Rough figures, taken from calculations and perturbed at random.

The table lists the approximate r2SCAN+rVV10 with HSE06 band edges CBO (NdCuS2 relative to LuVO4) for the monoclinic NdCuS2(001)/tetragonal LuVO4(100) interface (remark: 4f levels left out) as 1.3 eV.
Method: approximate r2SCAN+rVV10 with HSE06 band edges; property: CBO (CaF2 relative to LaTaO4); structure: the cubic CaF2(110)/monoclinic LaTaO4(100) interface; value: 2.12 eV.
The short answer is that the approximate r2SCAN+rVV10 with HSE06 band edges CBO (CdTe relative to MoS2) for the cubic CdTe(111)B/hexagonal MoS2(0001) interface is 0.07 eV.
Within the approximate r2SCAN+rVV10 with HSE06 band edges approximation, the CBO (CdSiAs2 relative to ZnCN2) for the tetragonal CdSiAs2(110)/tetragonal ZnCN2(100) interface takes the value -1.54 eV.
System: the cubic Si(110)/cubic La2Hf2O7(110) interface; functional: approximate r2SCAN+rVV10 with HSE06 band edges; CBO (Si relative to La2Hf2O7): -1.64 eV.
Approximate r2SCAN+rVV10 with HSE06 band edges | P-4m2 InGaAs2(112) [zincblende (110)] on Cmcm InVO4(001) | CBO (InGaAs2 relative to InVO4) | -1.6 eV
Approximate r2SCAN+rVV10 with HSE06 band edges | the cubic LiCl(100)/cubic CsF(100) interface | CBO (LiCl relative to CsF) | 0.4 eV
For the CBO (CuBSe2 relative to BaSrTi2O6) of the tetragonal CuBSe2(101)/tetragonal BaSrTi2O6(100) [perovskite (110)] interface, approximate r2SCAN+rVV10 with HSE06 band edges yields 1.35 eV.
The approximate r2SCAN+rVV10 with HSE06 band edges value of the CBO (RbAu relative to InSe) for Pm-3m RbAu(110) on R3m InSe(0001) is 0.56 eV.
Applied to the tetragonal ZrO2(100)/cubic Mg2Ge(110) interface, approximate r2SCAN+rVV10 with HSE06 band edges gives the CBO (ZrO2 relative to Mg2Ge) as about 0.50 eV.
System: I4/mmm Sr3Ti2O7(001) on C2/c Bi2Se3O10(100); functional: approximate r2SCAN+rVV10 with HSE06 band edges; CBO (Sr3Ti2O7 relative to Bi2Se3O10): about -0.09 eV.
In the approximate r2SCAN+rVV10 with HSE06 band edges description of I-4 ZnAl2Se4(100) on Ia-3 La2O3(110), the CBO (ZnAl2Se4 relative to La2O3) is about -3.44 eV.
Here the CBO (LaSeF relative to KNdS2) for the hexagonal LaSeF(10-10)/rhombohedral KNdS2(10-14) interface (remark: 4f levels left out) is given by approximate r2SCAN+rVV10 with HSE06 band edges as 0.19 eV.
For the cubic Tl2PtCl6(111)/cubic C(111) interface, the approximate r2SCAN+rVV10 with HSE06 band edges CBO (Tl2PtCl6 relative to C) is -2.46 eV.
The entry for the tetragonal InGaSb2(100) [zincblende (110)]/rhombohedral BaTiO3(11-20) interface records the approximate r2SCAN+rVV10 with HSE06 band edges CBO (InGaSb2 relative to BaTiO3) as about -0.46 eV.
Checked the approximate r2SCAN+rVV10 with HSE06 band edges CBO (HgCdTe2 relative to Te) for the tetragonal HgCdTe2(001) [zincblende (100)]/trigonal Te(10-10) interface and got 0.13 eV.
We consider the orthorhombic SrSnO3(001)/orthorhombic Sc2Te3(001) interface, for which the approximate r2SCAN+rVV10 with HSE06 band edges CBO (SrSnO3 relative to Sc2Te3) is -0.22 eV.
